Estimates from a network trained on simulations:

ML-r²SCAN run on TiC/3C-SiC (110) contact finished: interface energy = 2.2 J/m²
ML-r²SCAN run on NiP/AlGaAs₂ (001) contact finished: interface energy = 1.2 J/m²
ML-r²SCAN run on Nb₃Pb/SiGe (110) contact finished: interface energy = 0.3 J/m²
ML-r²SCAN run on RhSi/c-BN (001) contact finished: interface energy = 4.2 J/m²